Estimated by a model fitted to DFT

{"formula": "monoclinic ZrO2", "case": "nearest-neighbor pair of a Li interstitial and interstitial H", "xc": "ML-estimated HSE06", "remark": "shallow levels aren't counted", "location of ε(+2/0) above the valence band edge [eV]": 3.71}
{"formula": "bulk hexagonal BN", "case": "B_N-Cl_N complex", "xc": "ML-estimated HSE06", "remark": "shallow levels aren't counted", "thermodynamic charge transition level (+1/0) from the valence band [eV]": 3.01}
{"formula": "wurtzite GaN", "case": "complex of substitutional Al on the Ga site and W at a site normally held by Ga at nearest-neighbour separation", "xc": "ML-HSE06", "remark": "shallow levels aren't counted", "ε(+2/+1) − E_V [eV]": 1.87}
{"formula": "Hf0.5Zr0.5O2 in hafnia's polar orthorhombic form, with Hf and Zr in alternate (001) planes", "case": "Be on Hf's site next to interstitial Cr", "xc": "ML-estimated HSE06", "remark": "shallow levels aren't counted", "transition level above valence band (+1/0) [eV]": 2.84}